Calculated results with some random noise added

Formula & Symmetry & Case & Functional & Remark & Result \\
\hline
monoclinic HfO2 & P21/c & complex of N occupying one O site and the N_O substitutional defect at nearest-neighbour separation & approximate HSE06 & N_O–N_O(+6) may not be converged & transition level above valence band (+6/+4) 0.48 eV \\
4H-SiC & - & N substituting for C paired with substitutional S on the C sublattice & approximate HSE06 & - & transition level for +2/+1 relative to the VBM 1.85 eV \\
α-Al2O3 & - & nearest-neighbour pair of N occupying one O site and the O monovacancy & approximate HSE06 & - & ε(+2/+1) − E_V 2.24 eV \\
α-quartz SiO2 & - & Mg-on-Si substitution next to a single Ga atom replacing Si & approximate HSE06 & - & transition level above valence band (-1/-2) 3.49 eV \\